Estimated by a model fitted to DFT

We ran ML-hybrid DFT (HSE06) on Ag on Si's site next to Cr on Si's site in diamond cubic Si (Fd-3m) and found that its complex binding energy for (Ag(Si)-Cr(Si))• from Ag(Si)× + Cr(Si)• (positive = bound) is 1.32 eV.
We ran surrogate hybrid DFT (HSE06) on interstitial Li next to interstitial Mn in diamond-cubic Ge (Fd-3m) and found that its complex binding energy for E_F = E_v + E_g/2 (positive = bound) is 0.08 eV.